Estimates, from a fitted model

Columns: ML-estimated Knoop hardness [GPa]; ML-estimated atomic volume [Å³]; ML-estimated Debye temperature θ_D [K]; ML-estimated compression modulus [GPa]
Cr6.86Hf0.14C3 = 15.6 9.71 656 246
La3Eu5Sn2As6P3 = 3.50 27.0 234 55
As0.69P0.31 = 2.56 21.4 257 33.0
TeAs2O7 = 4.96 13.35 336 49.2
PrB2 = 11.6 13.35 539 137
InPt = 4.37 19.33 234 138
YZn0.05H1.83 = 3.85 12.32 472 77
Nb10.3Co2.7 = 6.8 16.54 322 189